Task: estimate the ML-r²SCAN+rVV10 and r²SCAN result for WSe2Cl2 in Pmc21.
Answer: infrared intensity sum 453 km/mol

Q: What does ML-r2SCAN give for AlCsO2 in Fd-3m?
A: The vibrational Helmholtz free energy at 1000 K is -279 meV atom⁻¹.